Task: estimate the ML-r2SCAN meta-GGA result for Er(SeO3)F (P31m, No. 157) (remark: 4f levels left out).
Answer: predicted E_gap 4.85 eV

Q: What does ML-r2SCAN and r2SCAN+rVV10 give for CaTb2S4 (I-42d)?
A: The ε∞ is 6.70.

Task: estimate the ML-r2SCAN+U result for Dy2Ti3Al3Fe5O21 (P-1, No. 2) (remark: without LO-TO splitting).
Answer: top zone-centre optical mode 790 1/cm

Task: estimate the ML-r2SCAN meta-GGA result for Sc and Ge on each other's sites in Sc7GeSe5 (Cmcm) (charge: 0).
Answer: energy required to interchange two atoms on nearby lattice sites 4.13 eV

Task: estimate the ML-r2SCAN meta-GGA result for HfTaW2C4 (P-3m1, No. 164).
Answer: B0 340 GPa

Task: estimate the ML-r2SCAN+rVV10 result for Ba4AsTe2Br (Cmmm, No. 65).
Answer: valence-band hole effective mass 1.03 m0

Q: What does ML-r2SCAN meta-GGA give for AgPbSF (P4/nmm, No. 129)?
A: The valence-band hole effective mass is 0.93 m0.

Q: What does ML-r2SCAN, quasi-harmonic to first order give for Ba2Zr3S8 (C2/m, No. 12)?
A: The direction-averaged linear expansion coefficient αL(300 K) computed with the r2SCAN functional is 9.0 ×10⁻⁶ K⁻¹.

Q: What does ML-r2SCAN meta-GGA give for PrZr3F15 (R3m)?
A: The valence-band hole effective mass is 21.5 m0.

Task: estimate the ML-r2SCAN+rVV10 result for SrBiO2I (Cm, No. 8).
Answer: B0 36.4 GPa

Q: What does ML-HSE06 with spin–orbit coupling give for an Al0.5625Ga0.4375P0.25Sb0.75/InGaAs (37.5% In) heterostructure on In0.625Al0.375As(001) (remark: this method failed a lab check)?
A: The conduction band offset of the second layer with respect to the first layer is -0.97 eV.

Task: estimate the ML-r2SCAN+rVV10 with HSE06 band edges result for P42/n Zr3Ge(110) on Fm-3m MgS(100) (remark: this method failed a lab check).
Answer: barrier height ΦBn 0.65 eV

Task: estimate the ML-r2SCAN+rVV10 with HSE06 band edges result for trigonal SiO2(01-11) covered by Dy2O3(110), coincidence cell 2 (remark: 4f levels left out).
Answer: valence band offset of the film with respect to the substrate 1.49 eV

Task: estimate the ML-r2SCAN meta-GGA result for a (10-1)-oriented surface of Sc2Ta3Ga9 (C2/c, No. 15).
Answer: surface energy 1.58 J/m2

Q: What does ML-r2SCAN+rVV10 give for Sr5Sb4 (Cmce, No. 64) (evaluated at temperature T = 300 K)?
A: The isotopically pure lattice thermal conductivity is 1.24 W/m·K.

Q: What does ML-HSE06 with spin–orbit coupling give for ZnS0.6875Te0.3125/In0.0625Al0.9375As0.8125Sb0.1875 on InP(110) (remark: this method failed a lab check)?
A: The valence band offset of the first layer with respect to the second layer is -0.34 eV.

Task: estimate the ML-r2SCAN meta-GGA result for CaMn2Co5 (P63/mmc, No. 194).
Answer: resistivity ρ at 300 K 25.8 μΩ-cm

Task: estimate the ML model of a dielectric-dependent hybrid with spin–orbit coupling result for β-AlGaO3/β-AlIn0.25Ga0.75O3 on β-Al1.25In0.25Ga0.5O3(010) (remark: this method failed a lab check).
Answer: valence band offset of the first layer with respect to the second layer 0.07 eV

Q: What does ML-r2SCAN meta-GGA give for Al5InSb (P4/mmm)?
A: The predicted E_gap is 0.00 eV.

Q: What does ML-r2SCAN meta-GGA give for YPdAgGa2 (I-4m2, No. 119)?
A: The predicted E_gap is 0.00 eV.

Q: What does ML-r2SCAN meta-GGA give for Cs3AsTe3 (P21/c, No. 14)?
A: The ion-clamped dielectric constant (r²SCAN) is 5.02.

Q: What does ML-DFT (PBEsol) give for a (310)-oriented surface of Y7Ni3Pt3Rh5 (I4/m, No. 87)?
A: The surface energy is 1.57 J/m2.

Task: estimate the ML-HSE06 hybrid DFT result for a (110)-oriented surface of Li2In2AlGe2As (Cmc21, No. 36) (from the bulk band edges).
Answer: valence band maximum below the vacuum level 4.14 eV

Q: What does ML-r2SCAN meta-GGA give for Pd4AuGa (R3m, No. 160)?
A: The plasma frequency is 5.47 eV.